Surrogate-model predictions

We ran ML-predicted HSE06 on Ni on Hf's site next to O on Hf's site in monoclinic HfO2 [P21/c] (remark: shallow levels aren't counted) and found that its transition level above valence band (-6/-7) is 5.39 eV. When Re on Si's site next to interstitial Cu in alpha-quartz SiO2 [P3221] is calculated with estimated HSE06 (remark: shallow levels aren't counted), the transition level above valence band (+4/+3) is 0.55 eV. We ran ML-HSE06 on the C_O-Sr_La pair in hexagonal La2O3 [P-3m1] (remark: shallow levels aren't counted) and found that its transition level above valence band (+3/+1) is 3.05 eV. We ran surrogate HSE06 on the C_O-Hf_Zn pair in wurtzite ZnO (remark: shallow levels aren't counted) and found that its transition level above valence band (+2/+1) is 0.74 eV. When interstitial Cu next to interstitial O in α-Al2O3 is calculated with ML-HSE06 (remark: shallow levels aren't counted), the E(-1/-3) − E_VBM is 7.84 eV. When Ga on Al's site next to Sb on Al's site in wurtzite AlN is calculated with ML-predicted HSE06 (remark: shallow levels aren't counted), the location of ε(+2/0) above the valence band edge is 3.6 eV. We ran ML-predicted HSE06 on a Ta_Mo substitution next to Zr at a Mo site in 2H-MoS2 (remark: shallow levels aren't counted) and found that its (-2/-3) level measured from the valence band maximum is 0.6 eV. When a single K atom replacing Si immediately neighbouring O at an interstitial site in SiGe, ordered as zinc blende (the real alloy is random) is calculated with surrogate HSE06 (remark: shallow levels aren't counted), the transition level above valence band (0/-1) is 0.43 eV.